crystal	space group	functional	result
Gd2RbP	Amm2	ML-r2SCAN	mean imaginary part of the interband dielectric function from 800 to 2500 nm 15.0
C22H24As4NiTe8	P-1, No. 2	ML-r²SCAN+rVV10 shifted to the HSE06 gap	long-wavelength birefringence 0.67
Y3Mg2Ti3	Immm, No. 71	ML-r2SCAN	incompressibility K 52 GPa
YScZnIn	F-43m, No. 216	ML-r2SCAN	lowest plasmon frequency 12.7 eV
Ac3Os	Fddd, No. 70	ML-r2SCAN	electronic density of states N(EF) with SO coupling 0.89 per eV per atom
CuPt6Sn	P4/mmm, No. 123	ML-r2SCAN	worst-axis ρ0λ 9.2 ×10⁻¹⁶ Ω m²
AgZn7Ga4	P-3m1, No. 164	ML-r2SCAN	negative ratio of transverse to axial strain 0.379
La2TiPd3Sn4	P6_3/m, No. 176	ML-r2SCAN	density of states at the Fermi energy 0.465 per eV per atom
PtAs2O6	Pmna, No. 53	ML-r2SCAN	hole density-of-states effective mass 6.3 m_e
Mg4ZnCd2In2S10	I-4, No. 82	ML-HSE06	predicted Eg (direct) 3.14 eV
NiPdF4	Pmn2_1, No. 31	ML-r²SCAN+U+rVV10	predicted volume deformation potential of the band gap aV 0.80 eV
CaMg2Au4Cu	R-3m, No. 166	ML-r2SCAN	imaginary part of the dielectric constant due to interband transitions at 0.75 eV 54